# Machine-learning estimates for known or invented materials (not simulated directly)

crystal & symmetry & functional & wavelength of the reflectance dip [nm] \\
\hline
HfMgSi & I4mm & ML-r²SCAN & 540 \\